# Values estimated by a neural network for known or invented materials (not first-principles results)

* ScGe/O-terminated diamond(100) interface: ML-r²SCAN with HSE06 band edges (remark: this method failed a lab check) electron barrier 3.42 eV
* MgLa/CdZnTe2(001) interface: ML-r²SCAN with HSE06 band edges (remark: this method failed a lab check) electron barrier 0.11 eV
* LaSe/Cd2SeTe(001) interface: ML-r²SCAN with HSE06 band edges (remark: this method failed a lab check) electron barrier -0.14 eV
* TaAl3 on Si(110): ML-r²SCAN with HSE06 band edges (remark: this method failed a lab check) electron barrier 0.45 eV
* HfNi2Ga/GaN(10-10) interface: ML-r²SCAN with HSE06 band edges (remark: this method failed a lab check) electron barrier 0.79 eV
* YIn/GaN(000-1) interface: ML-r²SCAN with HSE06 band edges (remark: this method failed a lab check) electron barrier 0.47 eV
* HfIr3/ZnO(0001) interface: ML-r²SCAN with HSE06 band edges (remark: this method failed a lab check) electron barrier -0.71 eV
* Mo2B/c-BN(110) interface: ML-r²SCAN with HSE06 band edges (remark: this method failed a lab check) electron barrier 2.95 eV
* VB2/ZnO(000-1) interface: ML-r²SCAN with HSE06 band edges (remark: this method failed a lab check) electron barrier -0.06 eV
* PdIn/AlN(0001) interface: ML-r²SCAN with HSE06 band edges (remark: this method failed a lab check) electron barrier 2.56 eV
* RhSb/GaN(000-1) interface: ML-r²SCAN with HSE06 band edges (remark: this method failed a lab check) electron barrier 1.66 eV
* FeNi3/GaN(000-1) interface: ML-r²SCAN with HSE06 band edges (remark: this method failed a lab check) electron barrier 1.27 eV